Estimates, from a fitted model

# ML-estimated volume per atom [Å³ per atom]; ML-estimated linear thermal expansion coefficient [10⁻⁶/K]; ML-estimated melting temperature T_m [K]; ML-estimated Debye temperature [K]
SrNi₂As₂O₈, 12.3 12.6 1551 399
N₂O₃Y₄ (C2/m, No. 12), 15.0 8.5 2151 462
H₃Te₆Cl₃O₂, 23 25.4 497 162
ZrTiBi (I4/mmm, No. 139), 22 10.8 1812 221
Sr1.98Ba0.02CuF6, 14.9 14.0 1414 368
Ba₃In₂Ge₄, 30 15.7 1151 215
K₃Li₄TlSi₃F₂₂, 12.8 26.1 732 285
Ir₂₃B₆, 12.7 6.8 2030 321
La₂Er₃GaN₆, 15.2 9.4 1952 385
LaAuPb, 27 14.6 1362 184
K₃DySi₃H₂Se₁₀, 26 22.7 875 176
NdNa₃Ru₄O₁₂, 11.3 11.1 1508 488
LuCuS₃, 19.8 10.6 1332 261
Cs₂NiGe₃O₈, 16.9 11.6 1421 319
LuAsPt, 19.4 9.9 1956 240
BaZn₃P₂H₂O₁₀ (R3̄m, No. 166), 11.4 10.4 1217 400
La₃Al₁₂Ru₄, 18.0 11.2 1658 387
HfInO₂, 15.1 11.9 1789 282
Dy₃Mn₃Ga₂Ge (P6̄2m, No. 189), 20 12.4 1501 299
NaTaPS6, 24 18.5 929 197
Cu₂Pd₃O₈, 10.9 8.5 1152 354
Cs2K3GeAs3, 35 29.7 968 156
BaAl0.1Ga1.9Sb2, 30 14.8 1108 212
Te₂As (P4/nmm, No. 129), 29 18.6 643 168